Learned estimates of DFT results for possibly hypothetical materials.

Calculations on a dilute Hf solute in elemental tin (Sn) (space group I41/amd, tetragonal) with ML-DFT-r2SCAN yield an enthalpy of solution from the pure element of 0.70 eV.

With ML-DFT-r2SCAN, we obtain for the (001) surface plane of sodium yttrium oxide (NaYO2) (space group C2/c, monoclinic) a valence band maximum below the vacuum level of 4.46 eV.

Calculations on GaIn2Sb3 (space group I-4m2) (temperature: 300) with ML-r²SCAN+rVV10 yield an average LTC at 300 K excluding isotope scattering, from r2SCAN Boltzmann transport calculations of 11.8 W/(m K).

With ML-DFT-HSE06, we obtain for RbLi3S2 (rubidium lithium sulfide) (space group C2/m, monoclinic) an estimated energy gap of 4.20 eV.

With ML-r²SCAN with HSE06 band edges, we obtain for interstitial H in IrPS (space group P213) (in the growth that favours it most) (remark: further charges may be stable) an energy of defect formation with the Fermi level at the gap centre of 2.00 eV.

Calculations on Al3CuP2S2 (space group P-4m2, tetragonal) with ML-DFT-r2SCAN yield a ΔE_f of -0.84 eV/atom.

Calculations on amorphous Si23In31S46 with ML-r²SCAN+rVV10 (remark: a learned potential made the glass) yield a ΔE_form of -0.43 eV/atom.

With ML-r²SCAN with hybrid band edges, we obtain for the interface between amorphous Ca0.7Si0.3O1.3 and 4H-SiC (remark: a learned potential made the glass; this method failed a lab check) an electron tunneling barrier of 0.57 eV.

Calculations on Be2Cd2Se3Te (30-1) (space group C2, monoclinic) (from the bulk band edges) with ML-r²SCAN+rVV10 yield a valence band maximum below the vacuum level of 5.85 eV.

With ML-r²SCAN+rVV10, we obtain for CHf4N (space group I41md, tetragonal) a ΔE_f of -1.09 eV/atom.

With ML-r²SCAN+U, we obtain for gadolinium tungstate (Gd2W3O12) (space group Pbcn, orthorhombic) a hole mass of 12.6 m_e.

With ML-DFT-r2SCAN, we obtain for NbAuZnAl intermetallic (space group Pmmm, orthorhombic) a K_0 of 154 GPa.

With ML-DFT-r2SCAN, we obtain for Li4CaP2 (lithium calcium phosphide) (space group R-3m, rhombohedral) (temperature: 300) an average LTC at 300 K excluding isotope scattering, from r2SCAN Boltzmann transport calculations of 4.3 W/(m K).

With ML-HSE06 + spin-orbit coupling, we obtain for AlN/In0.125Al0.75Ga0.125N on Al0.1875Ga0.8125N(0001) (remark: this method failed a lab check) a conduction band offset ΔE_c (positive if lower in AlN) of -0.95 eV.

Calculations on Fm-3m PbTe(110) on I-42d CuGaS2(110) with ML-r²SCAN+rVV10 with HSE06 band edges yield a valence band offset ΔE_v (positive if lower in CuGaS2) of 0.29 eV.

Calculations on SiGe(001) contacted by Au2Ga with ML-r²SCAN with HSE06 band edges (remark: this method failed a lab check) yield a Φ_Bn of 0.84 eV.